Estimates, from a fitted model

For each compound: ML-estimated formation enthalpy [eV/atom]; ML-estimated shear modulus [GPa]
RbIBr$_{2}$: -1.12 4.63
aluminum indium oxide (AlInO$_{3}$) [#33]: -2.66 91
manganese nickel oxide (MnNi$_{2}$O$_{4}$): -1.59 65
Rb-Mg compound RbMg: 0.06 3.39
cerium zinc nitride (CeZnN$_{2}$): -1.10 71
SiSe [#14]: -0.41 15.8
NaAlH2CS5: -0.61 8.0
rubidium aluminum hydride (Rb$_{3}$AlH$_{6}$): -0.31 11.5